Estimates for ideal, clean interfaces

compound	functional	remark	work of separation [J/m²]
Ni(110) (Fm-3m)/BiInO3(010) (Pna2_1) junction	ML-estimated r²SCAN+rVV10	this method failed a lab check: work of separation	2.17
V2GaC(0001) (P6_3/mmc)/NdPt2(110) (Fd-3m) junction	ML-estimated r²SCAN+rVV10	-	4.07